Estimates from a network trained on simulations for materials that may not exist (not simulated directly).

crystal  symmetry  system  functional  remark  result
non-crystalline Ag17Sb16Te67  -  -  ML-r²SCAN+rVV10  a learned potential made the glass  E_form 0.04 eV per atom
LaSn3Se6  P2_1/m  -  ML-r²SCAN+rVV10  -  shear modulus G 15.6 GPa
Ba4FeSbO8  Cmmm  -  ML-HSE  -  predicted Eg 3.53 eV
NaAlGe2P4  Pc  -  ML-r²SCAN  -  hole effective mass 0.62 m0
Tc3Nb on top of amorphous Al2O3  -  -  ML-r²SCAN  a learned potential made the glass; this method failed a lab check  effective work function (EWF) 4.11 eV
zircon-type HoVO4  -  -  ML-r²SCAN and HSE06  -  optical dielectric constant 3.83
Tb2ZrSe5  Pnma  -  ML-r²SCAN+rVV10  -  electron effective mass m* 0.76 m0
BaTa3Nb5O14  Pmc2_1  -  ML-r²SCAN+U  -  bulk modulus B 186 GPa
TiAl(101)/bixbyite-structured In2O3(110) interface  -  -  ML-r²SCAN+rVV10  this method failed a lab check  ideal work of separation 2.84 J/m²
a-B7Cu51Fe11P31  -  -  ML-r²SCAN  a learned potential made the glass  gravimetric density 6.36 g/cm3
RaCa2(SbO4)2  R-3  -  ML-r²SCAN  -  hole effective mass 5.4 m0
amorphous Sb49B40K11 oxide  -  -  ML-r²SCAN with HSE06's shift  a learned potential made the glass; this method failed a lab check  predicted Tauc gap 3.72 eV
Rb2MgPo2  Ibam  -  ML-r²SCAN+rVV10  -  bulk modulus B 15.6 GPa
Y2C/GaN(0001) interface  -  -  ML-r²SCAN with HSE06 band edges  this method failed a lab check  barrier height ΦBn 0.87 eV
CdTlInSb2 (0001) surface  R-3m  -  ML-r²SCAN+rVV10  -  work function φ 3.67 eV
GaAlO3  Pna2_1  nitrogen at the oxygen position (N_O), in the growth environment that most promotes this defect  ML-r²SCAN with HSE06 band edges  further charges may be stable  defect formation enthalpy with the Fermi energy at midgap 2.41 eV
a-Hf18Ni61Ti21  -  -  ML-r²SCAN  a learned potential made the glass  gravimetric density 9.54 g/cm3
PdAl3In  I4/mmm  -  ML-r²SCAN  -  ΔEf -0.30 eV per atom
SrHf0.75Zr0.25O3/LaScO3 interface, (001) orientation, at the in-plane lattice constant of Ba0.5Pb0.5ZrO3  -  -  an ML model of a dielectric-dependent hybrid + SOC  this method failed a lab check  valence band offset (SrZr0.25Hf0.75O3 relative to LaScO3) -0.49 eV
amorphous Al48Ta24La19Si9 oxide  -  -  ML-r²SCAN  a learned potential made the glass  E_form -3.22 eV per atom
RaCa7Zr12O32 (001) surface  Cm  -  ML-r²SCAN  -  surface energy per unit area 0.83 J/m²
Ga5Ir  Cmmm  -  ML-r²SCAN  -  plasma energy 5.94 eV
trigonal Sb2Te(0001) on α-NdB3O6(10-1)  -  -  ML-r²SCAN+rVV10 with HSE06 band edges  this method failed a lab check; 4f levels left out  barrier height ΦBn 3.94 eV
hexagonal PtSb(10-10) grown on orthorhombic BeSiN2(010)  -  -  ML-r²SCAN+rVV10  this method failed a lab check  ideal work of separation 0.88 J/m²
Ba3MnFe6NiAs12  Pm  -  ML-GGA-PBEsol  -  electron-phonon resistivity at 300 K 110 μΩ-cm
Ca2Nd2NiMnO8  Pm  -  ML-r²SCAN  -  κL (avg., isotopically pure, 300 K, r2SCAN-BTE) 3.5 W/m·K
ZnSm2TeSe3  P1  zinc vacancy defect (v_Zn)  ML-HSE  further charges may be stable; 4f levels left out  (−/0) charge transition level above the VBM 0.40 eV
ZrP2  Pnma  Zr and P on each other's sites, charge: 0  ML-r²SCAN  -  energy cost of swapping two nearby atoms 3.60 eV
YGaO3  Pnma  (001) surface, from the bulk band edges  ML-r²SCAN  -  IP 6.38 eV
BaHf0.5Ge0.5O3/Y0.5Bi0.5Al0.25Sc0.75O3 on Ba0.5Ca0.5HfO3(001)  -  -  an ML model of a dielectric-dependent hybrid + SOC  this method failed a lab check  valence band offset (BaHf0.5Ge0.5O3 relative to Y0.5Bi0.5Al0.25Sc0.75O3) -1.11 eV
Sm2Te3  P-3m1  (10-11) surface  ML-r²SCAN  4f levels left out  IP 5.51 eV
TaAl3 on Si(001), with segregated Mo  -  -  ML-r²SCAN with HSE06 band edges  this method failed a lab check  barrier height ΦBn 0.41 eV